# Estimates from a network trained on simulations (not first-principles results)

When AuRu6Sn12Ga2 (space group Pm, No. 6) is calculated with ML-r2SCAN, the single-crystal elastic constant C12 is 83 GPa.

When Sn2V3TiO11 (space group P-1, No. 2) is calculated with ML-r2SCAN+U, the E is 244 GPa.

We ran ML-r2SCAN on CuKAsO4 (space group C2/c, No. 15) and found that its F_vib including zero-point energy at 100 K is 62.2 meV per atom.

When Co2LaGe2 (space group P4/nmm, No. 129) is calculated with ML-r2SCAN, the lowest plasmon energy is 15.3 eV.